Estimates, from a fitted model

ML-estimated band gap [eV]
Al$_2$CrFeO$_6$: 2.12
Si$_{0.5}$Ti$_{0.5}$O$_2$: 4.21
NaInGe$_3$S$_8$: 2.87
CuPPtS2: 1.02
Cd$_{0.2}$Ga$_{0.75}$Sb$_{0.8}$Te$_{0.25}$: 0.73
EuLa$_2$Se$_{0.16}$S$_{3.84}$: 1.78
Ce$_2$N$_2$S: 1.83
LiFe(SeO$_4$)$_2$: 2.41
Ba3P2: 1.09
Ca$_2$Ga$_{0.9}$Sc$_{0.1}$TaO$_6$: 4.53
Co$_{0.1}$Zn$_{1.9}$Te$_3$O$_8$: 3.43
EuYAuS$_3$: 1.87
K2Nd0.99Pr0.01P2S7: 2.99
GaSb0.4P0.6: 1.51
ordered Mg$_{1.5}$Cd$_{2.5}$SeO$_7$: 3.57
Ba$_{0.96}$Sr$_{0.04}$SO$_4$: 7.95
K$_{26}$Ta$_3$SnAs$_3$P$_{12}$: 1.31
Zn$_{0.22}$Cd$_{0.78}$Te: 1.61
La$_{1.98}$Eu$_{0.02}$O$_2$Se: 3.73
Al2.9C3Rh0.1Sc: 1.21
CsLa0.96Y0.04BaTe3: 2.41
PbCl$_{0.8}$Br$_{1.2}$: 3.94
SrCu$_2$GeS$_{3.25}$O$_{0.75}$: 2.51
Sn$_{0.35}$Ge$_{0.65}$Se: 0.96